Machine-learning estimates, not calculations

Formula; Method; Remark; Work of separation [J/m²]
fluorite-type PtIn₂(111)/cubic CuBr(110) junction; ML-estimated r²SCAN+rVV10; this method failed a lab check: work of separation; 0.7
bcc Li(110)/orthorhombic BaCO₃(100) junction; ML-estimated r²SCAN+rVV10; this method failed a lab check: work of separation; 0.7
cubic NiAl(110)/hexagonal Cd(101̄1) junction; ML-estimated r²SCAN+rVV10; -; 2.1
hexagonal YCu₅(0001)/cubic ScNiBi(110) junction; ML-estimated r²SCAN+rVV10; this method failed a lab check: work of separation; 2.5
Pcca BiGaO3(010) on Pnna BiNbO4(010); ML-estimated r²SCAN+rVV10; -; 1.6
hexagonal Ti₂InN(0001)/ilmenite-type CaSnO₃(101̄4) junction; ML-estimated r²SCAN+rVV10; this method failed a lab check: work of separation; 3.9
orthorhombic Sr₃GeO(100)/cubic BeS(110) junction; ML-estimated r²SCAN+rVV10; -; 0.7
C2/m Nb2Se(100) on Pnma Ca3SiO(100); ML-estimated r²SCAN+rVV10; this method failed a lab check: work of separation; 1.1
C15 HfMo₂(111)/rhombohedral CaSnF₆(011̄2) junction; ML-estimated r²SCAN+rVV10; this method failed a lab check: work of separation; 2.5
CsCl-type YbIn(100)/cubic GaP(100) junction; ML-estimated r²SCAN+rVV10; this method failed a lab check: work of separation; 2.7
bcc W(100)/fcc Ag(100) junction; ML-estimated r²SCAN+rVV10; -; 2.9
cubic NbC(100)/cubic KBr(100) junction; ML-estimated r²SCAN+rVV10; this method failed a lab check: work of separation; 0.4
SiO₂(001) [I4̄2d]/pyrochlore Gd₂Ti₂O₇(100) junction; ML-estimated r²SCAN+rVV10; -; 2.1
trigonal MgBr₂(0001)/β-TeO₃(101̄1) junction; ML-estimated r²SCAN+rVV10; -; 0.2
cubic DyH₂(110)/L12 VRh₃(100) junction; ML-estimated r²SCAN+rVV10; -; 2.9
tetragonal CuAl₂(101)/fcc Pt(110) junction; ML-estimated r²SCAN+rVV10; -; 5